Approximate values: calculated results with some random noise added.

In the case of the Si-Te pair (Si_Al–Te_As) in AlAs (aluminum arsenide), the binding energy (positive if they attract) (between neutral defects) from approximate HSE06 is about 1.4 eV.
For the binding energy (positive if they attract) (between neutral defects) for Ca on Ga's site next to Hf on Ga's site in beta-Ga2O3 (C2/m), the approximate HSE06 value is about 3.85 eV.
Result for Fe on Ga's site next to Si on Ga's site in wurtzite GaN (P63mc), approximate HSE06 level, binding energy (positive if they attract) (between neutral defects): about 1.28 eV.
When the Sc-Sn pair (Sc_Hf–Sn_Hf) in monoclinic hafnia (P2₁/c, #14) is treated with approximate HSE06, the binding energy (positive if they attract) (between neutral defects) is -0.47 eV.
Property: binding energy (positive if they attract) (between neutral defects); system: Ca on Al's site next to Ca on Al's site in wurtzite AlN (P63mc); approximate HSE06 value: about -0.06 eV.
Within approximate HSE06, the binding energy (positive if they attract) (between neutral defects) for Al on Ga's site next to Si on Ga's site in wurtzite GaN (P63mc) comes to -0.25 eV.
We report the approximate HSE06 binding energy (positive if they attract) (between neutral defects) for As on Si's site next to C on O's site in α-quartz SiO2 (P3221) (remark: As_Si–C_O can rearrange into a lower defect) as 3.30 eV.
Method: approximate HSE06; property: binding energy (positive if they attract) (between neutral defects); structure: N on O's site next to a vacancy of Al in θ-Al2O3 (C2/m) (remark: N_O–v_Al can rearrange into a lower defect); value: 3.5 eV.
The short answer is that the approximate HSE06 binding energy (positive if they attract) (between neutral defects) for the As-B pair (As_Si–B_Si) in 4H-silicon carbide is 3.5 eV.
